Machine-learning estimates, not calculations

Crystal, Functional, Remark, Result
Zr(0001) coating on LiAlO₂(100), surrogate r2SCAN+rVV10, this method failed a lab check: a work of adhesion's change between two substrates, work of interfacial separation per unit area 0.95 J m-2
rhombohedral Ga₂O₃(10-11) grown on CaO(100), surrogate r2SCAN+rVV10, -, interface separation energy 1.2 J m-2
Sr₂Nb₅O₉(001) grown on SiSe₂(110), surrogate r2SCAN+rVV10, this method failed a lab check: work of separation, interface separation energy 0.75 J m-2
Li₂Te(111) grown on Sr₂PdO₃(101), surrogate r2SCAN+rVV10, -, interface separation energy 1.11 J m-2